Machine-learning estimates, not calculations

formula  theory  remark  work of separation [J/m²]
P4/mmm Ba2Nb5O9(001) on P-3m1 SrZn2P2(0001)  ML-estimated r2SCAN+rVV10  this method failed a lab check: work of separation  0.94
ruthenium diboride-structured RuB₂(110)–Nb(110) interface  ML-estimated r2SCAN+rVV10  this method has passed no lab check, and failed one on pairs that react  4.98
rhombohedral Ga₂O₃(011̄2)/trigonal La₂O₃(011̄1)  ML-estimated r2SCAN+rVV10  -  1.85
antiperovskite Na₃OCl(110)/cubic KCl(110)  ML-estimated r2SCAN+rVV10  -  0.53
tetragonal Ca₂ZnN₂(110)/triclinic Te₃SeO₈(001)  ML-estimated r2SCAN+rVV10  -  0.83
P-6m2 WN(0001) on I23 Bi12GeO20(100)  ML-estimated r2SCAN+rVV10  this method failed a lab check: work of separation  2.69
Pm-3m ErMg(100) on I4/mmm Mn3Ga(001)  ML-estimated r2SCAN+rVV10  -  2.81
fcc Ag(111)/rhombohedral CaPdF₆(011̄2)  ML-estimated r2SCAN+rVV10  this method failed a lab check: work of separation  1.13
P6/mmm TiB2(10-12) on Fm-3m ErAs(100)  ML-estimated r2SCAN+rVV10  -  2.07
I4/mmm In(001) on C2/m NbAs2(20-1)  ML-estimated r2SCAN+rVV10  -  1.61
Fm-3m Ir2P(110) on Ibam Ba2ZnAs2(010)  ML-estimated r2SCAN+rVV10  this method failed a lab check: work of separation  1.45
cubic MgAg(110)/tetragonal CuAlS₂(101)  ML-estimated r2SCAN+rVV10  this method failed a lab check: work of separation  0.95
Pca21 HfO2(100) on F-43m LiZnN(100)  ML-estimated r2SCAN+rVV10  -  1
Cmcm YGe3(010) on Pnma GaO2H(100)  ML-estimated r2SCAN+rVV10  this method failed a lab check: work of separation  1.17
hexagonal ZnO(0001)A/monoclinic V₂O₅(001)  ML-estimated r2SCAN+rVV10  -  0.55
cubic Cu₃Au(100)/bcc Ta(110)  ML-estimated r2SCAN+rVV10  -  4.17